## O6 Pb1 Ra1 Te1 (space group P312)
ML-DFT-r2SCAN results
electron band mass: 0.46 m_0

## Cl1 N1 O1 W1 (space group Imm2)
ML-r2SCAN+rVV10 results
electron band mass: 0.48 m_0

## Mg8 Mn13 O32 Zn2 (space group P-1)
ML-r2SCAN+U results
electron band mass: 2.47 m_0

## Hf14 Mn1 O32 Zr1 (space group P1)
ML-DFT-r2SCAN results
electron band mass: 22.5 m_0